Within ML-r2SCAN with HSE06's shift, non-crystalline ZrO$_2$-Al$_2$O$_3$-Bi$_2$O$_3$ (26.6 mol% Al$_2$O$_3$ and 17.3 mol% Bi$_2$O$_3$, balance ZrO$_2$) (remark: a learned potential made the glass; this method failed a lab check) is found to have a predicted optical band gap (Tauc) of 4.12 eV.

Within ML-r2SCAN+rVV10, non-crystalline Sb$_{44}$Te$_{38}$S$_{18}$ (remark: a learned potential made the glass) is found to have a tensile modulus of 20.9 GPa.

Within ML-r²SCAN, non-crystalline Sc$_2$O$_3$-HfO$_2$ (26.1 mol% HfO$_2$, balance Sc$_2$O$_3$) (remark: a learned potential made the glass) is found to have an ε(0) of 20.6.

Be$_3$MnN$_4$ (space group Pm$\bar{3}$m) was studied in ML-r²SCAN, where its resistivity ρ at 300 K equals 32.5 μΩ cm.

Y5AsTe5 (space group C2/m) was studied in ML-r²SCAN, where its K$_0$ equals 54 GPa.

Within ML-r2SCAN+rVV10, 1L SnSe$_2$/Pd(100) is found to have an unrelaxed work of separation W$_{sep}$ of 2.59 J/m2.

Within ML-r2SCAN with HSE06 band edges, ReO3 on InP(001) (remark: this method failed a lab check) is found to have an electron Schottky barrier of 0.54 eV.

Within ML-r²SCAN, a dilute Pd solute in niobium metal is found to have an impurity solution energy relative to its pure element of -0.89 eV.

The (2 1 1) surface of GaMo$_2$O$_8$Ta (space group P$\bar{1}$) was studied in ML-r²SCAN, where its ionization energy equals 5.41 eV.

non-crystalline Sb$_{53}$Ge$_{38}$As$_9$ was studied in ML-r2SCAN+rVV10 (remark: a learned potential made the glass), where its tensile modulus equals 41.6 GPa.

Within ML-r2SCAN+rVV10 with HSE06 band edges, Cu$_2$O(111) with a Ga$_7$Te$_{10}$(01$\bar{1}$2) overlayer is found to have a valence band offset (Ga$_7$Te$_{10}$ relative to Cu$_2$O) of 0.24 eV.

Mg3SiC4 (space group P-6m2) was studied in ML-r²SCAN, where its shear modulus equals 76 GPa.

A dilute Pt solute in Mo (space group Im-3m) was studied in ML-r²SCAN, where its impurity solution energy relative to its pure element equals 0.33 eV.

Within ML-r2SCAN+U and HSE06, Cs4Fe2O5 (space group C2/c) is found to have a low-frequency dielectric constant of 11.0.

Within ML-r²SCAN, SrPbW2O8 (space group I-4) is found to have a low-frequency dielectric constant of 18.6.

Within ML-r2SCAN+rVV10, BiScTe$_3$ (space group Pnma) is found to have a shear modulus of 15.3 GPa.

Au$_3$BaPt$_2$ (space group P6/mmm) was studied in ML-r²SCAN, where its shear modulus equals 42.1 GPa.

The (0 1 0) surface of Ag$_2$O$_4$ZnZr (space group Pc) was studied in ML-RPBE, where its chlorine adsorption energy calculated with the RPBE functional equals 0.27 eV.

Within ML-r²SCAN, GaO$_6$RuSb (space group P4$_2$nm) (remark: without LO-TO splitting) is found to have a maximum zone-center phonon frequency (no LO-TO splitting) of 780 1/cm.

Li$_4$P$_2$Ra (space group R$\bar{3}$m) was studied in ML-r²SCAN, where its average electron effective mass equals 0.45 m_0.

Within ML-r2SCAN with HSE06's shift, non-crystalline SiO$_2$-MgO-Y$_2$O$_3$ (26.2 mol% MgO and 4.7 mol% Y$_2$O$_3$, balance SiO$_2$) (remark: a learned potential made the glass; this method failed a lab check) is found to have a predicted optical band gap (Tauc) of 6.48 eV.

Within ML-r²SCAN, the (1 0 3) surface of NiRh$_4$W$_3$ (space group I4/mmm) is found to have a specific surface energy of 2.93 J/m2.

Within ML-r²SCAN, the (10$\bar{1}$0) surface of GeTa$_3$V$_2$ (space group P6$_3$/mmc) is found to have an electron work function of 4.38 eV.

Within ML-r²SCAN, Ag$_2$GaGe$_2$Sm$_3$ (space group Cmcm) is found to have an enthalpy of formation of -0.70 eV atom⁻¹.

The (0 1 1) surface of As$_2$STe$_2$ (space group Pnma) (from the bulk band edges) was studied in ML-HSE06, where its ionization energy equals 5.15 eV.

the La(001)/α-silicon nitride-type Si$_3$N$_4$(10$\bar{1}$0) interface was studied in ML-r2SCAN+rVV10 with HSE06 band edges, where its electron Schottky barrier equals 3.35 eV.

Within ML-r2SCAN and r2SCAN+rVV10, HgO$_4$Zn$_3$ (space group C2/m) is found to have a low-frequency dielectric constant of 10.8.

non-crystalline GeO$_2$-SnO$_2$-TiO$_2$ (20 mol% SnO$_2$ and 13 mol% TiO$_2$, balance GeO$_2$) was studied in ML-r2SCAN+rVV10 (remark: a learned potential made the glass), where its mass density ρ$_m$ equals 4.28 g cm⁻³.

Within ML-r²SCAN, a dilute Nb solute in Ti (space group P63/mmc) is found to have an impurity solution energy relative to its pure element of 0.39 eV.

NaCdAlCl6 (space group C2) was studied in ML-r2SCAN+rVV10, where its average electron effective mass equals 0.58 m_0.

AgLuSe$_2$ (space group P3m1) was studied in ML-r2SCANh, where its electronic contribution to the dielectric constant equals 6.76.

Within ML-r2SCAN+rVV10 with HSE06 band edges, RbN$_3$(001) with a Ba$_3$SiO$_5$(110) overlayer is found to have a valence band offset (Ba$_3$SiO$_5$ relative to RbN$_3$) of 0.91 eV.